# ML estimates for real and hypothetical materials (not simulated directly)

Task: estimate the ML-r²SCAN+rVV10 result for Ge68N32 glass (density 2.270 g/cm³) (remark: a learned potential made the glass; the potential biases the coordination).
Answer: average CN 3.6

Q: What does ML-r²SCAN give for Fe0.8Bi0.1B0.1 glass (remark: a learned potential made the glass)?
A: The average CN is 11.7.

Q: What does ML-r²SCAN+rVV10 give for Ge47S27Te26 glass (remark: a learned potential made the glass)?
A: The average CN is 2.9.

Q: What does ML-r²SCAN+rVV10 give for In18Sb48Se34 glass (remark: a learned potential made the glass)?
A: The average CN is 3.2.

Q: What does ML-r²SCAN give for Co15Si5Ta5Zr75 glass (remark: a learned potential made the glass)?
A: The average CN is 12.4.

Task: estimate the ML-r²SCAN result for amorphous Fe47Co23Ta30 (remark: a learned potential made the glass).
Answer: average CN 12.6

Q: What does ML-r²SCAN give for B18Nb12Zr70 glass (remark: a learned potential made the glass)?
A: The average CN is 11.9.

Task: estimate the ML-r²SCAN result for amorphous Fe49B19Co9Mn23 (remark: a learned potential made the glass).
Answer: average CN 12.2

Task: estimate the ML-r²SCAN+rVV10 result for C34Ta66 glass (density 2.301 g/cm³) (remark: a learned potential made the glass; the potential biases the coordination).
Answer: average CN 7.1

Task: estimate the ML-r²SCAN result for amorphous Zr46Si45Ba9 (remark: a learned potential made the glass).
Answer: average CN 11.1

Task: estimate the ML-r²SCAN+rVV10 result for As24Se43Sn33 glass (remark: a learned potential made the glass).
Answer: average CN 2.9

Task: estimate the ML-r²SCAN+rVV10 result for Ge32Si25Te43 glass (remark: a learned potential made the glass).
Answer: average CN 3.1

Q: What does ML-r²SCAN+rVV10 give for As3Ge20Se77 glass (remark: a learned potential made the glass)?
A: The average CN is 2.4.

Q: What does ML-r²SCAN+rVV10 give for amorphous Sb36Ge15Si33Te16 (remark: a learned potential made the glass)?
A: The average CN is 3.4.

Q: What does ML-r²SCAN+rVV10 give for Ge12S19Se69 glass (remark: a learned potential made the glass)?
A: The average CN is 2.2.

Q: What does ML-r²SCAN give for Ga12Mg78Ni10 glass (remark: a learned potential made the glass)?
A: The average CN is 11.7.

Q: What does ML-r²SCAN+rVV10 give for Si0.22N0.78 glass (density 2.741 g/cm³) (remark: a learned potential made the glass; the potential biases the coordination)?
A: The average CN is 3.3.

Q: What does ML-r²SCAN+rVV10 give for Ge33S24Se43 glass (remark: a learned potential made the glass)?
A: The average CN is 2.6.

Task: estimate the ML-r²SCAN+rVV10 result for Nb22Te78 glass (remark: a learned potential made the glass).
Answer: average CN 3.4

Q: What does ML-r²SCAN+rVV10 give for Ga9Ge6Se85 glass (remark: a learned potential made the glass)?
A: The average CN is 2.3.

Task: estimate the ML-r²SCAN+rVV10 result for Al87C13 glass (density 2.202 g/cm³) (remark: a learned potential made the glass; the potential biases the coordination).
Answer: average CN 5.5

Q: What does ML-r²SCAN give for Al38B27Ni35 glass (remark: a learned potential made the glass)?
A: The average CN is 11.1.

Q: What does ML-r²SCAN+rVV10 give for S18Se14Si25Te43 glass (remark: a learned potential made the glass)?
A: The average CN is 2.5.

Q: What does ML-r²SCAN+rVV10 give for Ag16Se23Te61 glass (remark: a learned potential made the glass)?
A: The average CN is 3.2.